Estimates, from a fitted model

# ML-estimated Debye temperature [K]
La₅CuPb₃ = 160
Cd0.95Tl0.05 = 180
FeH₄W₁₂C₁₈ = 540
cubic Zn₀.₉₈₆Te₀.₇₅₅Sb₀.₂₀₇₂Al₀.₀₅₁₈ (space group F4̄3m) = 230
Cs4Hg0.4Ba0.6Se4HO0.5 = 120
AlFe0.7Ti0.3 (space group Pm-3m) = 580
YTi₂N = 460
ZnCr = 390
tetragonal LiCd (space group P4/mmm) = 230
Ru₄Si₁₂Y = 570
K₃Ge₄Cu = 220
HfGa5As = 270
Rb₃N = 100
MoTb₂ = 190
PtBS = 370
orthorhombic DyLa₇O₁₂ (space group I2₁2₁2₁) = 360
LaCu₂SiGe₂ = 370
Ca3Si2Pt7 = 260
CsCSO = 140
Mn0.38Se0.62 = 240
HoAlSi = 400
EuFe₂Te₂ = 180
Tb₂Eu₃Sb₂Se₆ = 200
CaCo₂MoP₄ = 480